Estimated by a model fitted to DFT

crystal & method & remark & interfacial work of separation [J m⁻²] \\
\hline
P63/mmc LaSeF(10-10) on I4/mcm Ba3TiS5(001) & ML-r²SCAN+rVV10 & - & 0.79 \\
Ac(111) [Fm3̄m] deposited on Pd₃Te₂(110) [Cmcm] & ML-r²SCAN+rVV10 & - & 2.73 \\
HfB₂(101̄1) [P6/mmm] deposited on Ti₃SiC₂(101̄2) [P6₃/mmc] & ML-r²SCAN+rVV10 & - & 4.08 \\
Ge₂Sb₂Te₅(0001) [P3̄m1] deposited on KCuO₂(010) [Cmcm] & ML-r²SCAN+rVV10 & - & 0.15 \\
TiSi(110) [Pnma] deposited on MnPt(001) [P4/mmm] & ML-r²SCAN+rVV10 & - & 3.24 \\
TiSi(210) [Pnma] deposited on RuSb₂(101) [Pnnm] & ML-r²SCAN+rVV10 & this method failed a lab check: work of separation & 2.29 \\
Mo₂B(001) [I4/mcm] deposited on CoGa₃(001) [P4₂/mnm] & ML-r²SCAN+rVV10 & - & 4 \\
TiAl(101) on N-ended TaN(11−21) (ε-TaN structure) & ML-r²SCAN+rVV10 & this method has passed no lab check, and failed one on pairs that react & 3.46 \\
BiTi₈O₇(010) [Cmmm] deposited on Xe(111) [Fm3̄m] & ML-r²SCAN+rVV10 & this method failed a lab check: work of separation & 0.27 \\
SrSe(100) [Fm3̄m] deposited on RuIn₃(001) [P4₂/mnm] & ML-r²SCAN+rVV10 & - & 0.57 \\
ErSb(100) [Fm3̄m] deposited on AuSn(101̄0) [P6₃/mmc] & ML-r²SCAN+rVV10 & - & 1.03 \\
TaSi₂(101̄1) [P6₄22] deposited on La₂O₂Te(101) [I4/mmm] & ML-r²SCAN+rVV10 & this method failed a lab check: work of separation & 0.92 \\
Fm-3m Cu(111) on F-43m InSb(111)A & ML-r²SCAN+rVV10 & this method failed a lab check: work of separation & 1.62 \\
AlO₂H(100) [Pnma] deposited on SrGeTeO₆(112̄0) [P312] & ML-r²SCAN+rVV10 & - & 0.92 \\
Ag(111) [Fm3̄m] deposited on PdGa(100) [P2₁3] & ML-r²SCAN+rVV10 & - & 2.04 \\
ZrNi₃(101̄0) [P6₃/mmc] deposited on In(110) [I4/mmm] & ML-r²SCAN+rVV10 & - & 2.95 \\